ML-r²SCAN gives In5La5S4SbSe2 [I4/mmm] (remark: without LO-TO splitting) a highest Γ-point phonon frequency of 252 cm⁻¹.